- BaSr6Mg6 (Immm): ML-r²SCAN energy of formation -0.02 eV/atom
- TaMoSb (P4/nmm): ML-r²SCAN energy of formation -0.08 eV/atom